Provenance: each value below was estimated by a machine-learned model emulating the named method, and none was calculated or measured. Some random noise has been added.

Turning to In at a site normally held by Si at the plane of contact between AgZn and Si(111) (remark: an idealized interface), the ML-predicted r2SCAN interfacial segregation energy (energy at the preferred interface site, taking the semiconductor interior as zero) amounts to about -1.15 eV.
ML-predicted r2SCAN | Al at a site normally held by Si located at the Si(111)/Lu3Si5 (AlB2 type with ordered vacancies) boundary (remark: an idealized interface) | interface segregation energy (referenced to the dopant inside the semiconductor, negative if the best interface site attracts it) | about -1.0 eV
Our ML-predicted r2SCAN estimate of the segregation energy (negative when the best interface site is more stable than a site inside the semiconductor) for a single W interstitial where CuTe meets Si(001) (remark: an idealized interface) is -0.27 eV.
ML-predicted r2SCAN interface segregation energy (lowest-energy interface site minus semiconductor bulk site) for an extra Pd atom between lattice sites located at the Si(111)/Zr2Cu boundary (remark: an idealized interface): about -1.89 eV.
At the ML-predicted r2SCAN level, the dopant segregation energy (best interface site relative to the semiconductor interior, negative if the interface is preferred) for the As-on-Ge substitution at an interface site in the Nb3Au2/Ge(001) stack (remark: an idealized interface) is about -1.2 eV.
Using ML-predicted r2SCAN, we find that the interface segregation energy (lowest-energy interface site minus semiconductor bulk site) for the As-on-Si substitution at the interface that Si(001) forms with Ta2AlC (remark: an idealized interface) is about -0.5 eV.
